# Approximate values from a learned model for real and hypothetical materials (not first-principles results)

crystal & space group & theory & hole density-of-states effective mass [mₑ] \\
\hline
As2 O5 Zn1 & #87 & ML-r2SCAN meta-GGA & 5 \\
Cl1 Cr1 Mn2 O12 Se2 Sr1 & #62 & ML-r²SCAN+U & 9 \\
In1 Li1 Se1 Te1 & #9 & ML-r²SCAN+rVV10 & 1.0 \\
Br6 Li2 S1 & #162 & ML-r²SCAN+rVV10 & 6 \\
As4 S4 Se1 Si1 Te1 & #141 & ML-r2SCAN meta-GGA & 2.2 \\
K2 Mg1 S2 & #72 & ML-r²SCAN+rVV10 & 4 \\
Ag4Bi4Te7Se & P21 & ML-r2SCAN meta-GGA & 0.9 \\
Br5 Hg1 K1 Sn1 & #15 & ML-r²SCAN+rVV10 & 1.6 \\